Rough figures, taken from calculations and perturbed at random

formula	space group	system	functional	remark	result
BN	F-43m	O on N's site next to Si on B's site	approximate HSE06 hybrid DFT	-	transition level above valence band (+2/0) 3.7 eV
monoclinic O2Zr	-	F at the O position complexed with Ga at the Zr position (FO–GaZr)	approximate HSE06 hybrid DFT	-	transition level above valence band (+1/0) 0.61 eV
monoclinic HfO2	P21/c, #14	La at the Hf position complexed with Sr at the Hf position (LaHf–SrHf)	approximate HSE06 hybrid DFT	the host may rearrange around La_Hf–Sr_Hf(0); the host may rearrange around La_Hf–Sr_Hf(-1)	transition level above valence band (0/-1) 1.25 eV
periclase (MgO)	-	N at the O position (NO)	approximate HSE06 hybrid DFT	-	transition level above valence band (+1/0) 0.98 eV
diamond cubic Si	Fd-3m	Sb on Si's site next to Te on Si's site	approximate HSE06 hybrid DFT	-	transition level above valence band (+3/+2) -0.11 eV
alpha-quartz O2Si	P3221, #154	Al at the Si position complexed with Hf at the Si position (AlSi–HfSi)	approximate HSE06 hybrid DFT	the host may rearrange around Al_Si–Hf_Si(+1)	transition level above valence band (+1/0) 0.4 eV
cubic diamond (C)	-	Si on a lattice site complexed with H in an interstitial position (Si_C–H_i)	approximate HSE06 hybrid DFT	Si_C–H_i(0) is lower with its parts further apart	transition level above valence band (0/-1) 3.67 eV
alpha-Al2O3	R-3c	Y on Al's site next to a vacancy of O	approximate HSE06 hybrid DFT	a lower state of Y_Al–v_O(+3) may be missing	transition level above valence band (+3/+2) 0.66 eV
alpha-CaF2	-	O at the F position complexed with O at the F position (OF–OF)	approximate HSE06 hybrid DFT	-	transition level above valence band (0/-2) 5.38 eV
wurtzite GaN	-	Li at the Ga position complexed with P at the N position (LiGa–PN)	approximate HSE06 hybrid DFT	Li_Ga–P_N can rearrange into a lower defect	transition level above valence band (-1/-2) 1.6 eV
HfO4Zr	Pc, #7	Mg at the Hf position complexed with Y at the Hf position (MgHf–YHf), an ordered alloy	approximate HSE06 hybrid DFT	the host may rearrange around Mg_Hf–Y_Hf(+1); Mg_Hf–Y_Hf can rearrange into a lower defect	transition level above valence band (+1/0) 0.53 eV
wurtzite AlN	P63mc, #186	Ga at the Al position complexed with Hf at the Al position (GaAl–HfAl)	approximate HSE06 hybrid DFT	-	transition level above valence band (+1/0) 4.71 eV
hafnon (HfO4Si)	-	N at the O position complexed with N at the O position (NO–NO)	approximate HSE06 hybrid DFT	-	transition level above valence band (0/-2) 4 eV
GaInO4Zn	P2/m, #10	W at the In position complexed with a Zn-site vacancy (WIn–VZn), an ordered alloy	approximate HSE06 hybrid DFT	-	transition level above valence band (+2/+1) 0.75 eV
4H-CSi	P63mc, #186	O at the C position complexed with O in an interstitial position (O_C–O_i)	approximate HSE06 hybrid DFT	-	transition level above valence band (+2/0) 0.64 eV
wurtzite OZn	P63mc, #186	Cu at the Zn position complexed with H in an interstitial position (Cu_Zn–H_i)	approximate HSE06 hybrid DFT	-	transition level above valence band (+1/0) 1.48 eV
cubic O3Sc2	-	F at the O position complexed with N at the O position (FO–NO)	approximate HSE06 hybrid DFT	-	transition level above valence band (+2/+1) 1.74 eV
beta-Ga2O3	C2/m	Li on Ga's site next to Sn on Ga's site	approximate HSE06 hybrid DFT	-	transition level above valence band (0/-1) 1.16 eV
2H-MoS2	-	C at the S position complexed with Se at the S position (CS–SeS)	approximate HSE06 hybrid DFT	C_S–Se_S(-1) has its parts in two layers	transition level above valence band (0/-1) 0.51 eV
N2OSi2	Cmc21, #36	O on the N site complexed with a N-site vacancy (ON–VN)	approximate HSE06 hybrid DFT	O_N–v_N(-4) may not be converged; at or just beyond a band edge in HSE06	transition level above valence band (-2/-4) 6.48 eV
bixbyite In2O3	Ia-3	Mo on In's site next to Zn on In's site	approximate HSE06 hybrid DFT	at or just beyond a band edge in HSE06	transition level above valence band (+1/0) 2.82 eV